amorphous Al74Ca26 oxynitride with 6% N was studied in ML-r²SCAN with HSE06's shift (remark: a learned potential made the glass; this method failed a lab check), where its estimated Tauc gap equals 5.14 eV.
Within ML-r²SCAN with HSE06's shift, amorphous Al–Y–O–N (26.7 at.% Al, 18.6 at.% Y, 28.5 at.% O and 26.3 at.% N) (remark: a learned potential made the glass; this method failed a lab check) is found to have an estimated Tauc gap of 3.84 eV.
Within ML-r²SCAN with HSE06's shift, amorphous Si24.9B10.2O65 (remark: a learned potential made the glass; this method failed a lab check) is found to have an estimated Tauc gap of 8.22 eV.
Within ML-r²SCAN with HSE06's shift, amorphous Ge6Se81Te13 (remark: a learned potential made the glass; this method failed a lab check) is found to have an estimated Tauc gap of 1.21 eV.
amorphous Hf21.7Lu11.1Al2.9O64.3 was studied in ML-r²SCAN with HSE06's shift (remark: a learned potential made the glass; this method failed a lab check), where its estimated Tauc gap equals 5.52 eV.
amorphous GeTeSe (atomic ratio Ge:Te:Se = 14:9:77) was studied in ML-r²SCAN with HSE06's shift (remark: a learned potential made the glass; this method failed a lab check), where its estimated Tauc gap equals 1.42 eV.
Within ML-r²SCAN with HSE06's shift, amorphous Ta24.8Hf4.4O70.8 (remark: a learned potential made the glass; this method failed a lab check) is found to have an estimated Tauc gap of 4.69 eV.
amorphous Hf–Zr–O–N (23.1 at.% Hf, 11.9 at.% Zr, 54.5 at.% O and 10.4 at.% N) was studied in ML-r²SCAN with HSE06's shift (remark: a learned potential made the glass; this method failed a lab check), where its estimated Tauc gap equals 3.90 eV.
Within ML-r²SCAN with HSE06's shift, amorphous SnSeS (atomic ratio Sn:Se:S = 23:42:35) (remark: a learned potential made the glass; this method failed a lab check) is found to have an estimated Tauc gap of 1.39 eV.
Within ML-r²SCAN with HSE06's shift, amorphous Ta64Hf21La15 oxide (remark: a learned potential made the glass; this method failed a lab check) is found to have an estimated Tauc gap of 4.83 eV.
amorphous Ti17.5Y10.3Hf4.3Al3.6O64.3 was studied in ML-r²SCAN with HSE06's shift (remark: a learned potential made the glass; this method failed a lab check), where its estimated Tauc gap equals 4.32 eV.
amorphous TiAsTe (atomic ratio Ti:As:Te = 33:35:32) was studied in ML-r²SCAN with HSE06's shift (remark: a learned potential made the glass; this method failed a lab check), where its estimated Tauc gap equals 1.38 eV.
amorphous Hf50Y27Ni23 oxide was studied in ML-r²SCAN with HSE06's shift (remark: a learned potential made the glass; this method failed a lab check), where its estimated Tauc gap equals 4.79 eV.
Within ML-r²SCAN with HSE06's shift, amorphous Ti26.6Hf4.7Sc2.4O66.3 (remark: a learned potential made the glass; this method failed a lab check) is found to have an estimated Tauc gap of 4.08 eV.
amorphous Ta24.7La5.4O69.9 was studied in ML-r²SCAN with HSE06's shift (remark: a learned potential made the glass; this method failed a lab check), where its estimated Tauc gap equals 4.76 eV.
Within ML-r²SCAN with HSE06's shift, amorphous NbSiSe (atomic ratio Nb:Si:Se = 62:10:28) (remark: a learned potential made the glass; this method failed a lab check) is found to have an estimated Tauc gap of 2.66 eV.
amorphous Ta71Al29 oxide was studied in ML-r²SCAN with HSE06's shift (remark: a learned potential made the glass; this method failed a lab check), where its estimated Tauc gap equals 4.79 eV.
amorphous Ti27.9Sr6.8Lu1.1O64.2 was studied in ML-r²SCAN with HSE06's shift (remark: a learned potential made the glass; this method failed a lab check), where its estimated Tauc gap equals 4.21 eV.
Within ML-r²SCAN with HSE06's shift, amorphous AlInTe (atomic ratio Al:In:Te = 3:3:94) (remark: a learned potential made the glass; this method failed a lab check) is found to have an estimated Tauc gap of 0.52 eV.
Within ML-r²SCAN with HSE06's shift, amorphous Si19.7B9.2P5.1O66 (remark: a learned potential made the glass; this method failed a lab check) is found to have an estimated Tauc gap of 7.97 eV.
amorphous Al–Si–Y–O–N (16.7 at.% Al, 12.3 at.% Si, 10.7 at.% Y, 49.4 at.% O and 10.9 at.% N) was studied in ML-r²SCAN with HSE06's shift (remark: a learned potential made the glass; this method failed a lab check), where its estimated Tauc gap equals 5.09 eV.
amorphous Al12.8Ti12.1Hf10.6O64.5 was studied in ML-r²SCAN with HSE06's shift (remark: a learned potential made the glass; this method failed a lab check), where its estimated Tauc gap equals 4.29 eV.
Within ML-r²SCAN with HSE06's shift, amorphous BaGeS (atomic ratio Ba:Ge:S = 16:27:57) (remark: a learned potential made the glass; this method failed a lab check) is found to have an estimated Tauc gap of 2.64 eV.
amorphous NbGaTe (atomic ratio Nb:Ga:Te = 35:25:40) was studied in ML-r²SCAN with HSE06's shift (remark: a learned potential made the glass; this method failed a lab check), where its estimated Tauc gap equals 1.59 eV.